# Properties predicted by machine learning (not first-principles results)

At the ML-r²SCAN level, the orthorhombic Bi6Sr4O13 (1 1 0) surface (#38) (from the bulk band edges) shows an ionization energy of 4.9 eV.
At the ML-HSE level, the monoclinic BeNa2SiO4 (0 1 0) surface (#7) (from the bulk band edges) shows an ionization energy of 6.8 eV.
According to ML-r²SCAN, the orthorhombic ZrSmF7 (0 1 0) surface (#34) (from the bulk band edges) (remark: 4f levels left out) has an ionization energy of 10.6 eV.
At the ML-HSE level, the tetragonal TaGaSr2O6 (1 0 0) surface (#87) (from the bulk band edges) shows an ionization energy of 7.7 eV.
According to ML-r²SCAN, the (010) surface of BaAs2O6 (C2/m) (from the bulk band edges) has an ionization energy of 7.5 eV.
At the ML-r2SCAN+rVV10 level, the tetragonal ScCd2AgPo4 (1 1 0) surface (#121) (from the bulk band edges) shows an ionization energy of 5.3 eV.
At the ML-r²SCAN level, the monoclinic VCaO4 (0 1 0) surface (#13) (from the bulk band edges) shows an ionization energy of 7.1 eV.
At the ML-HSE level, the orthorhombic LaCuBaTe3 (0 0 1) surface (#63) (from the bulk band edges) shows an ionization energy of 4.9 eV.
At the ML-r2SCAN+U level, the rhombohedral CoLa2BO6 (10-14) surface (#148) (from the bulk band edges) shows an ionization energy of 6.3 eV.
At the ML-HSE level, the orthorhombic ZnBCrO4 (0 0 1) surface (#74) (from the bulk band edges) shows an ionization energy of 7.5 eV.
At the ML-HSE level, the tetragonal Ga5As4P (0 0 1) surface (#119) (from the bulk band edges) shows an ionization energy of 5.1 eV.
According to ML-HSE, the monoclinic I8H6Br2Cl2CuN4 (1 0 0) surface (#14) (from the bulk band edges) has an ionization energy of 6.2 eV.
At the ML-HSE level, the (21-32) surface of Cu3Ta7O19 (P63/mcm) (from the bulk band edges) shows an ionization energy of 7.1 eV.
According to ML-HSE, the trigonal Ga4SrRaO8 (10-10) surface (#157) (from the bulk band edges) has an ionization energy of 7.3 eV.
At the ML-r2SCAN+U level, the monoclinic Cs2Fe(MoO4)2·6H2O (0 1 0) surface (#14) (from the bulk band edges) shows an ionization energy of 4.5 eV.
According to ML-HSE, the monoclinic SiIrS (1 0 0) surface (#14) (from the bulk band edges) has an ionization energy of 6.0 eV.
At the ML-r²SCAN level, the (10-1) surface of Zn2P2O7 (C2/c) (from the bulk band edges) shows an ionization energy of 8.2 eV.
According to ML-HSE, the (101) surface of Al2SbAs (I-42d) (from the bulk band edges) has an ionization energy of 5.3 eV.
According to ML-HSE, the (010) surface of SnO2 (Pbcn) (from the bulk band edges) has an ionization energy of 8.6 eV.
At the ML-HSE level, the (31-2) surface of SbS2 (C2/m) (from the bulk band edges) shows an ionization energy of 5.5 eV.
According to ML-HSE, the monoclinic Ca2Sb2Te5 (0 0 1) surface (#14) (from the bulk band edges) has an ionization energy of 5.2 eV.
At the ML-r2SCAN+rVV10 level, the tetragonal GdRbTe4 (2 0 1) surface (#125) (from the bulk band edges) shows an ionization energy of 4.0 eV.
According to ML-HSE, the trigonal VGaO4 (10-10) surface (#145) (from the bulk band edges) has an ionization energy of 10.0 eV.
At the ML-HSE level, the monoclinic Be2Zn2HgS5 (1 1 -1) surface (#13) (from the bulk band edges) shows an ionization energy of 6.6 eV.
At the ML-HSE level, the monoclinic Bi4MgO7 (3 1 -1) surface (#15) (from the bulk band edges) shows an ionization energy of 5.8 eV.
At the ML-r²SCAN level, the trigonal Ca2SrO3 (21-32) surface (#164) (from the bulk band edges) shows an ionization energy of 4.0 eV.
According to ML-HSE, the monoclinic RhGa2InO6 (3 1 -2) surface (#15) (from the bulk band edges) has an ionization energy of 6.9 eV.
At the ML-HSE level, the monoclinic HoNa3F6 (1 0 -1) surface (#14) (from the bulk band edges) (remark: 4f levels left out) shows an ionization energy of 10.1 eV.
According to ML-r²SCAN, the orthorhombic MgSiO3 (1 3 0) surface (#63) (from the bulk band edges) has an ionization energy of 5.8 eV.
According to ML-r²SCAN, the tetragonal Sr2GeO4 (0 0 1) surface (#139) (from the bulk band edges) has an ionization energy of 4.0 eV.
According to ML-r²SCAN, the rhombohedral AlGa3O6 (10-11) surface (#148) (from the bulk band edges) has an ionization energy of 7.6 eV.
According to ML-r²SCAN, the tetragonal Hf3Sr4O10 (0 0 1) surface (#139) (from the bulk band edges) has an ionization energy of 4.6 eV.